{"formula": "HBO₂", "sg": "R-3m, #166", "xc": "ML-r2SCAN+U and HSE06", "high-frequency dielectric constant ε∞": 2.44}
{"formula": "NaSbO₃/NaTaO₃ (substrate: Ba₀.₅Ca₀.₅TiO₃(001))", "xc": "an ML model of a dielectric-dependent hybrid + spin-orbit coupling", "remark": "this method failed a lab check", "electron barrier from the first layer into the second layer [eV]": 1.51}
{"formula": "CaMg5Sb4", "sg": "P-3m1", "case": "(10-12) surface, from the bulk band edges", "xc": "ML-HSE06", "VBM depth below vacuum [eV]": 4.11}
{"formula": "C8H6O5Zn", "sg": "Pbcn", "xc": "ML-r2SCAN+rVV10", "bulk modulus B [GPa]": 26.1}
{"formula": "In0.1875Ga0.8125As0.5Sb0.5/In0.5625Ga0.4375As on In0.25Al0.75As(001)", "xc": "ML-HSE06 + spin-orbit coupling", "remark": "this method failed a lab check", "electron barrier from the first layer into the second layer [eV]": -0.45}
{"formula": "Cr₄Mo₂HN₅", "sg": "P2/m, #10", "xc": "ML-r2SCAN", "bulk modulus B [GPa]": 259}
{"formula": "As₃₈Se₃₁Te₃₁ glass", "xc": "ML-r2SCAN", "remark": "a learned potential made the glass", "static dielectric constant": 17.8}
{"formula": "MgEr/BeTe(001) interface", "xc": "ML-r2SCAN with HSE06 band edges", "remark": "this method failed a lab check; 4f levels left out", "n-type Schottky barrier [eV]": 1.11}